compound	space group	system	theory	remark	result
K4(CO3)2·3H2O	C2/c	(101) surface	ML-r²SCAN+rVV10	-	ionization potential 4.53 eV
LuNbO4	C2/c	interstitial K	an ML model of the study of a defect (r²SCAN, against HSE06's band edges)	further charges may be stable	defect formation energy (DFE) with EF at the center of the band gap, under defect-favoring growth conditions 4.86 eV
Mg2PdSn2O8	C2/m	(010) surface	ML-DFT-r2SCAN	-	ionization potential 6.40 eV
InMnMg	Imma	-	ML-DFT-r2SCAN	-	estimated band gap Eg 0.00 eV
Al0.1875In0.8125As/In0.5Al0.1875Ga0.3125As interface grown on In0.875Al0.125As(001)	-	-	ML-HSE06 + spin-orbit coupling	this method failed a lab check	conduction band offset of In0.5Al0.1875Ga0.3125As with respect to In0.8125Al0.1875As 0.04 eV
SnRh7Sb2	P63mc	-	ML-DFT-r2SCAN	-	ωp 2.60 eV
Mg2Er/AlN (000-1)	-	-	ML-r²SCAN with HSE06 band edges	this method failed a lab check; 4f levels left out	electron injection barrier 1.73 eV
Ni3B/CdS (0001)	-	-	ML-DFT-r2SCAN	-	interfacial energy γ 1.22 J/m^2